Formula, Theory, Remark, Electron injection barrier [eV]
tetragonal FePd(101)/monoclinic Al2O3(100), ML-r2SCAN+rVV10 with HSE06 band edges, this method failed a lab check, 2.41
hexagonal AuSn(10-11)/cubic CaO(100), ML-r2SCAN+rVV10 with HSE06 band edges, this method failed a lab check, 2.69
rutile RuO2(101)/monoclinic B4C(010), ML-r2SCAN+rVV10 with HSE06 band edges, this method failed a lab check, 2.68
"tetragonal TiAlN2(001) [rock salt (100)]/trigonal CaCd2P2(10-11), fit 3", ML-r2SCAN+rVV10 with HSE06 band edges, this method failed a lab check, 0.15
hexagonal Yb3Si5(10-10)/trigonal CaZn2P2(0001), ML-r2SCAN+rVV10 with HSE06 band edges, this method failed a lab check, 0.98
cubic Ca(110)/tetragonal MgF2(110), ML-r2SCAN+rVV10 with HSE06 band edges, this method failed a lab check, 1.53
tetragonal Ni3P(110)/orthorhombic BiVO4(010), ML-r2SCAN+rVV10 with HSE06 band edges, this method failed a lab check, 0.55
hexagonal Sr(10-10)/orthorhombic RbO(011), ML-r2SCAN+rVV10 with HSE06 band edges, this method failed a lab check, 2.06
tetragonal CuAu(101)/orthorhombic PbZrO3(100), ML-r2SCAN+rVV10 with HSE06 band edges, this method failed a lab check, 2.19
1T-PtTe2(0001)/sulvanite-type Cu3VSe4(110), ML-r2SCAN+rVV10 with HSE06 band edges, this method failed a lab check, 1.15
I4/mcm Ta2B(101) on C2/m HgCdO2(100), ML-r2SCAN+rVV10 with HSE06 band edges, this method failed a lab check, -0.05
Fm-3m Ca(100) on Cm AlGa3N4(010) [wurtzite (11-20)], ML-r2SCAN+rVV10 with HSE06 band edges, this method failed a lab check, 1.52